tetragonal CaMg₂MnS₄ [I4/mmm] / ML-r²SCAN+rVV10 shifted to the HSE06 gap / α at 589 nm (direct transitions only): 0 per μm
monoclinic BaAgAsO₃ [C2/m] / ML-r²SCAN+rVV10 shifted to the HSE06 gap / α at 589 nm (direct transitions only): 0 per μm